Machine-learning estimates, not calculations

ML-predicted HSE predicts that a phosphorus substitutional on silicon adjacent to a chlorine substitutional on silicon in 3C-SiC (remark: shallow levels aren't counted) has a transition level below conduction band (+2/+1) of 0.65 eV.

estimated HSE predicts that a calcium substitutional on zinc adjacent to a carbon substitutional on tellurium in ZnTe (remark: shallow levels aren't counted) has a transition level above valence band (0/-2) of 0.43 eV.

ML-predicted HSE predicts that a silicon interstitial adjacent to palladium on a lattice site in Si has a binding energy (positive if they attract) (Pd_Si(-1) + Si_i(0) → Pd_Si–Si_i(-1)) of 2.36 eV.

ML-HSE predicts that a manganese interstitial adjacent to a germanium substitutional on indium in CuAu-I ordered InGaAs2 (long-range-ordered alloy) has a binding energy (positive if they attract) (Ge_In(+1) + Mn_i(+1) → Ge_In–Mn_i(+2)) of -0.18 eV.

ML-predicted HSE gives an indium substitutional on gallium adjacent to an arsenic substitutional on gallium in GaN a binding energy (positive if they attract) (between neutral defects) of 0.12 eV.

surrogate HSE gives a lanthanum substitutional on magnesium adjacent to a carbon substitutional on magnesium in MgO (remark: shallow levels aren't counted) a transition level above valence band (+3/+1) of 3.74 eV.

surrogate HSE gives a nitrogen interstitial adjacent to a hafnium interstitial in m-HfO2 (remark: shallow levels aren't counted) a transition level above valence band (+1/0) of 3.99 eV.

ML-estimated HSE gives diffusion of interstitial carbon in α-quartz GeO2 [P3_121] (charge state -2) a migration barrier of 1.79 eV.

ML-estimated HSE predicts that Zn migration by the interstitial mechanism in Si3N4 [P63/m] (β-phase, charge +2) has a migration barrier of 0.07 eV.

ML-estimated HSE predicts that a silicon substitutional on indium adjacent to a beryllium substitutional on indium in cubic In2O3 (remark: shallow levels aren't counted) has a transition level above valence band (+2/+1) of 0.89 eV.

estimated HSE gives interstitial C next to interstitial Ni in C [Fd-3m] a binding energy (positive if they attract) (C_i(0) + Ni_i(0) → C_i–Ni_i(0)) of 3.05 eV.

ML-predicted HSE predicts that a copper interstitial adjacent to a missing oxygen atom in bromellite (BeO) has a binding energy (positive if they attract) (v_O(0) + Cu_i(+1) → v_O–Cu_i(+1)) of 2.3 eV.

estimated HSE gives As on Te's site next to Mg on Cd's site in zinc-blende CdTe [F-43m] (remark: shallow levels aren't counted) a transition level above valence band (+1/-1) of 0.25 eV.

ML-predicted HSE gives W on Zr's site next to interstitial N in ZrSiO4 [I41/amd] (remark: shallow levels aren't counted) a transition level above valence band (+4/+3) of 0.93 eV.

ML-predicted HSE gives a copper interstitial adjacent to a nitrogen substitutional on selenium in 2H-WSe2 a binding energy (positive if they attract) (N_Se(-1) + Cu_i(+1) → N_Se–Cu_i(0)) of 0.89 eV.

ML-estimated HSE predicts that Co migration by the interstitial mechanism in InGaZnO4 [P2/m] (ordered crystalline, charge +1) has a migration barrier of 0.45 eV.

ML-estimated HSE gives C migration by the vacancy mechanism in La2O3 [P-3m1] (hexagonal, on O's site, paired with a vacancy of O, charge -2) a migration barrier of 2.25 eV.

ML-HSE gives a chromium interstitial adjacent to an arsenic substitutional on oxygen in ZnO a binding energy (positive if they attract) (As_O(-1) + Cr_i(+1) → As_O–Cr_i(0)) of 1.07 eV.

ML-HSE gives Mn on Al's site next to Si on O's site in theta-Al2O3 [C2/m] (remark: shallow levels aren't counted) a transition level above valence band (+5/+4) of 0.09 eV.

ML-HSE predicts that a missing silicon atom adjacent to an aluminum substitutional on silicon in α-quartz SiO2 (remark: shallow levels aren't counted) has a transition level above valence band (0/-1) of 2.16 eV.

estimated HSE gives a phosphorus substitutional on hafnium adjacent to a lanthanum substitutional on hafnium in hafnon (HfSiO4) (remark: shallow levels aren't counted) a transition level above valence band (+1/0) of 0.51 eV.

surrogate HSE gives a copper interstitial adjacent to a chromium interstitial in GaAs a binding energy (positive if they attract) (Cr_i(+1) + Cu_i(+1) → Cr_i–Cu_i(+2)) of 0.02 eV.

ML-predicted r²SCAN predicts that diffusion of titanium-site bromine via titanium vacancies in TiN has a migration barrier of 3.53 eV.

ML-estimated HSE gives a potassium interstitial adjacent to a cobalt interstitial in GaP (remark: shallow levels aren't counted) a transition level above valence band (+2/+1) of 1.51 eV.

ML-predicted HSE predicts that a carbon interstitial adjacent to a tantalum substitutional on zirconium in monoclinic ZrO2 [P2_1/c] has a binding energy (positive if they attract) (between neutral defects) of 1.61 eV.

ML-predicted HSE predicts that a titanium substitutional on boron adjacent to a gallium substitutional on nitrogen in h-BN [P6_3/mmc] (remark: shallow levels aren't counted) has a transition level above valence band (+1/0) of 2.38 eV.

ML-estimated HSE predicts that a lithium interstitial adjacent to a missing calcium atom in fluorite CaF2 has a binding energy (positive if they attract) (between neutral defects) of 9.14 eV.

ML-predicted HSE predicts that Re on Al's site next to a vacancy of Al in rhombohedral LaAlO3 [R-3c] has a binding energy (positive if they attract) (between neutral defects) of 7.82 eV.

ML-predicted r²SCAN gives diffusion of titanium-site vanadium via titanium vacancies in rock salt TiC [Fm-3m] a migration barrier of 5.16 eV.

ML-estimated HSE gives a zirconium interstitial adjacent to an yttrium substitutional on zirconium in HfZrO4 [Pc] (long-range-ordered alloy) (remark: shallow levels aren't counted) a transition level above valence band (-1/-2) of 5.15 eV.

surrogate HSE predicts that a vacancy of In next to interstitial F in zinc-blende InP [F-43m] has a binding energy (positive if they attract) (v_In(0) + F_i(0) → v_In–F_i(0)) of 1.53 eV.

surrogate HSE predicts that an antimony substitutional on tin adjacent to a manganese substitutional on tin in cassiterite (SnO2) (remark: shallow levels aren't counted) has a transition level above valence band (+3/+2) of 0.02 eV.